Machine-learning estimates, not calculations

Task: estimate the estimated HSE06 result for the Cr_i-Na_i pair in monoclinic HfO2 (P21/c).
Answer: binding energy (positive if they attract) (Cr_i(0) + Na_i(+1) → Cr_i–Na_i(+1)) 0.23 eV

Task: estimate the ML-predicted HSE06 result for Ti occupying one C site paired with substitutional Ti on the C site at nearest-neighbour distance in diamond.
Answer: binding energy for Ti_C(-1) + Ti_C(0) → Ti_C–Ti_C(-1) 0.52 eV

Q: What does ML-estimated HSE06 give for the F_C substitutional defect immediately neighbouring Cl on the C sublattice in 4H-SiC?
A: The binding energy of the +3 complex is 0.51 eV.